Fm-3m Cu (100)/Pnnm RuP2 (010) interface
functional: ML-r2SCAN+rVV10 with HSE06 band edges
remark: this method failed a lab check
Schottky barrier height for electrons: 0.0 eV

Im-3m W (100)/R-3m KBiS2 (10-14) interface
functional: ML-r2SCAN+rVV10 with HSE06 band edges
remark: this method failed a lab check
Schottky barrier height for electrons: -0.2 eV